Crystal	Method	Remark	Result
GdScO3(100)/Ge(100), lattice match 3	ML-r2SCAN+rVV10 with HSE06 band edges	4f levels left out	band offset VBM(GdScO3) − VBM(Ge) -3.69 eV
Ba2SnO4(001)/InGaAs2(001) [zincblende (100)], lattice match 2	ML-r2SCAN+rVV10 with HSE06 band edges	-	band offset VBM(Ba2SnO4) − VBM(InGaAs2) -2.75 eV
P63mc MgTe(10-10) on R3m GeTe(11-20)	ML-r2SCAN+rVV10 with HSE06 band edges	-	band offset VBM(MgTe) − VBM(GeTe) -1.07 eV
Bi2Se3(0001)/RbAlF4(001)	ML-r2SCAN+rVV10 with HSE06 band edges	-	band offset VBM(Bi2Se3) − VBM(RbAlF4) 1.98 eV
Pnnm CaBr2(110) on I4/mmm Ba4Sb2O(001)	ML-r2SCAN+rVV10 with HSE06 band edges	-	band offset VBM(CaBr2) − VBM(Ba4Sb2O) -3.95 eV
t-ZrO2(001)/cubic ZnS(110)	ML-r2SCAN+rVV10 with HSE06 band edges	-	band offset VBM(ZrO2) − VBM(ZnS) -2.37 eV
P21/c ZrO2(111) on P42/mnm GeO2(110)	ML-r2SCAN+rVV10 with HSE06 band edges	-	band offset VBM(ZrO2) − VBM(GeO2) 0.16 eV
CuNbO3(021)/Cu2MgSiS4(010)	ML-r2SCAN+rVV10 with HSE06 band edges	-	band offset VBM(CuNbO3) − VBM(Cu2MgSiS4) -0.51 eV
LaBr3(10-10)/AlGa3N4(010) [wurtzite (11-20)]	ML-r2SCAN+rVV10 with HSE06 band edges	-	band offset VBM(LaBr3) − VBM(AlGa3N4) -1.23 eV
Mg2Si(111)/Si(100), lattice match 4	ML-r2SCAN+rVV10 with HSE06 band edges	-	band offset VBM(Mg2Si) − VBM(Si) 0.09 eV
I-42m Cu2ZnGeSe4(001) on Pm-3m ScF3(100)	ML-r2SCAN+rVV10 with HSE06 band edges	-	band offset VBM(Cu2ZnGeSe4) − VBM(ScF3) 6.62 eV
CaF2(110)/MgO(100)	ML-r2SCAN+rVV10 with HSE06 band edges	-	band offset VBM(CaF2) − VBM(MgO) -3.29 eV
ZrGeTe4(010)/Bi2SiO5(110), lattice match 2	ML-r2SCAN+rVV10 with HSE06 band edges	-	band offset VBM(ZrGeTe4) − VBM(Bi2SiO5) 1.76 eV
PbO(100)/Ta3N5(110)	ML-r2SCAN+rVV10 with HSE06 band edges	-	band offset VBM(PbO) − VBM(Ta3N5) -0.37 eV
ZnGeP2(100)/HfGeO4(001)	ML-r2SCAN+rVV10 with HSE06 band edges	-	band offset VBM(ZnGeP2) − VBM(HfGeO4) 3.93 eV
CuCrO2(1-102)/GaAs(100)	ML-r2SCAN+rVV10 with HSE06 band edges	-	band offset VBM(CuCrO2) − VBM(GaAs) -1.34 eV